ML-r2SCAN+rVV10 gives Cs4GeSiS6 in Cm (at 300 K) a median group velocity of heat-carrying phonons of 1.4 km/s.
ML-r2SCAN gives Ga4 La1 Na1 S8 in Fddd, No. 70 (for T = 300 K) a median group velocity of heat-carrying phonons of 2.2 km/s.
ML-r2SCAN gives Ca6 Cd1 Hg1 O8 in P2, No. 3 (for T = 300 K) a median group velocity of heat-carrying phonons of 2.9 km/s.
ML-r2SCAN predicts that C12H8O4Pb in C2/c, No. 15 (for T = 300 K) has a median group velocity of heat-carrying phonons of 1.8 km/s.
ML-r2SCAN+rVV10 predicts that Br6 Rb4 Sr1 in R-3c, No. 167 (for T = 300 K) has a median group velocity of heat-carrying phonons of 1.3 km/s.
ML-r2SCAN gives O6 Sc2 Se1 in Ibam, No. 72 (for T = 300 K) a median group velocity of heat-carrying phonons of 3.7 km/s.
ML-r2SCAN+rVV10 predicts that Ba3 S5 Sn1 in I4/mcm, No. 140 (for T = 300 K) has a median group velocity of heat-carrying phonons of 1.9 km/s.
ML-r2SCAN gives Hg1 Mg3 Te4 in P-43m, No. 215 (for T = 300 K) a median group velocity of heat-carrying phonons of 1.5 km/s.